Surrogate-model predictions

Si3N4 (space group P63/m), mobile interstitial Ti with charge +1, β-phase / ML-estimated r2SCAN / long-range migration barrier: 0.82 eV
diamond, F on C's site next to a vacancy of C / surrogate HSE06 (remark: shallow levels aren't counted) / transition level above valence band (+1/0): 1.86 eV
wurtzite AlN, P-on-N substitution as a nearest neighbour of Ba on the Al sublattice / ML-predicted HSE06 / complex binding energy for total charge +1: 1.52 eV
SiC (space group P63mc), Bi_C–V_C pair, q = +1, 4H / ML-estimated r2SCAN / kinetic barrier to long-range diffusion: 5.66 eV
monoclinic ZrO2, substitutional Be on the Zr sublattice diffusing with a Zr vacancy in charge state -6 / estimated r2SCAN / activation energy for migration: 1.8 eV
corundum (Al2O3), As_O-Hf_Al pair / ML-predicted HSE06 / binding energy (attraction positive) for As_O(+3) + Hf_Al(+1) → As_O–Hf_Al(+4): -0.6 eV
wurtzite GaN, Cu on the Ga sublattice next to Ti occupying one Ga site / ML-predicted HSE06 (remark: shallow levels aren't counted) / +1/0 charge-state transition energy above the VBM: 0.25 eV
α-quartz SiO2 (space group P3221), C_O-Li_i complex / estimated HSE06 / charge-conserving binding energy for C_O(+1) + Li_i(+1) → C_O–Li_i(+2): -0.46 eV
2H-WS2 (space group P63/mmc), substitutional La on the W sublattice paired with substitutional La on the W sublattice / ML-predicted HSE06 / binding energy (positive if they attract) (between neutral defects): 1.34 eV
hexagonal La2O3 (space group P-3m1), Be_La substitutional defect adjacent to Ga occupying one La site / surrogate HSE06 / Fermi-level-dependent binding energy at mid-gap: 0.35 eV
2H-WSe2 (space group P63/mmc), complex of one Ca atom in place of a host W atom and a single W vacancy at nearest-neighbour separation / ML-HSE06 (remark: shallow levels aren't counted) / transition level below conduction band (-2/-3): 0.15 eV
cubic Sc2O3 (space group Ia-3), one Be atom in an interstitial position next to Ge substituting for Sc / ML-estimated HSE06 (remark: shallow levels aren't counted) / ε(+3/+1) referenced to the valence band edge: 3.22 eV
zircon, ZrSiO4, complex of one Ge atom in place of a host Si atom and Sn on the Zr sublattice at nearest-neighbour separation / ML-predicted HSE06 (remark: shallow levels aren't counted) / thermodynamic charge transition level (+1/0) from the valence band: 0.21 eV
wurtzite ZnO (space group P63mc), single Al atom replacing Zn next to a single P atom replacing Zn / ML-estimated HSE06 / defect-pair binding energy for Al_Zn(+1) + P_Zn(+1) → Al_Zn–P_Zn(+2): -0.45 eV
bixbyite In2O3 (space group Ia-3), Al on In's site next to interstitial Na / ML-estimated HSE06 / binding energy with the Fermi level at the host's own trapped hole's level: -0.08 eV
fluorite CaF2, F vacancy paired with an O atom at an interstitial site / estimated HSE06 / binding energy of the +1 complex: 0.6 eV